Estimates, from a fitted model

# ML-estimated band gap [eV]; ML-estimated bulk modulus B [gigapascals]
BaSrSeO 3.33 51
Ni0.04Mn0.96Se 2.75 49
Ca₂ZnAs₂ 1.49 53
Sm0.79Bi1.21Se3 0.55 47
Nd₇O₁.₂S₄.₈Cl₉ (P2/c, No. 13) 3.44 59
SrHgGeS₄ 3.01 41
Sr₀.₉₃Zn₀.₀₇O 5.28 100
PbBi₀.₉₅Sb₀.₀₅O₂Cl 2.55 53
Ge₀.₁Zn₀.₉Se₀.₃₇S₀.₆₃ 2.69 68
SmV0.99P0.01O4 3.68 120
CeMnO₂ 1.25 110
Sn0.1Ge0.9Se 1.08 34
HgSc₂O₄ 3.61 160
Pr₄HfZr₄O₁₆ 4.69 170
Ba₀.₄Ca₀.₆ZrO₃ 5.24 150
BaGa₂SiSe₆ 2.82 40
TlSiS₂ 2.64 25
Pb₀.₉₅Sr₀.₀₅Se 0.30 51
B₃Pd₁₀Br₃O₁₃ 1.78 90
Cd₄As₁.₉₂P₀.₀₈Br₃ 1.88 33
MnSe₁.₇S₀.₃O₅ 3.93 41
Imma Ba2Sb2S7 2.21 27
Si₀.₁Ge₁.₉O₃ 3.93 43
ZnCu₁.₉₇O₀.₀₃GeTe₄ (I4̄, No. 82) 0.75 54